Machine-learning estimates, not calculations

[ML-estimated r2SCAN+rVV10] lanthanum scandate (001) covered by ZrRu(110) (remark: this method failed a lab check: work of separation): work of separation (WoS) = 2.44 J/m^2
[ML-estimated r2SCAN+rVV10] RbErO2(0001) covered by zinc oxide (10-10): work of separation (WoS) = 0.44 J/m^2
[ML-estimated r2SCAN+rVV10] lithium(100) covered by zirconium nitride (100): work of separation (WoS) = 1.53 J/m^2
[ML-estimated r2SCAN+rVV10] CuZn(110) bonded to lanthanum oxychloride (001) (matlockite structure) (remark: this method failed a lab check: a work of adhesion's change between two substrates): interfacial cleavage energy = 0.4 J/m^2
[ML-estimated r2SCAN+rVV10] lead selenide (110) covered by cobalt chromite (100): work of separation (WoS) = 1.1 J/m^2
[ML-estimated r2SCAN+rVV10] Fm-3m ZrN(100) on R-3m RbLaO2(0001) (remark: this method failed a lab check: work of separation): work of separation (WoS) = 0.26 J/m^2
[ML-estimated r2SCAN+rVV10] trigonal lanthanum oxide (0001) covered by KAs(001): work of separation (WoS) = 0.36 J/m^2
[ML-estimated r2SCAN+rVV10] hexagonal boron nitride (0001) covered by TiGa3(112) (remark: this method failed a lab check: work of separation): work of separation (WoS) = 0.29 J/m^2
[ML-estimated r2SCAN+rVV10] lutetium(10-10) covered by ThIr5(10-10): work of separation (WoS) = 5.51 J/m^2
[ML-estimated r2SCAN+rVV10] NdPt2(100) covered by ruthenium(10-10): work of separation (WoS) = 3.97 J/m^2
[ML-estimated r2SCAN+rVV10] sodium iodide (100) covered by ruthenium dioxide (100) (remark: this method failed a lab check: work of separation): work of separation (WoS) = 0.61 J/m^2
[ML-estimated r2SCAN+rVV10] antimony telluride (0001) covered by tantalum ditelluride (20-1) (remark: this method failed a lab check: work of separation): work of separation (WoS) = 0.29 J/m^2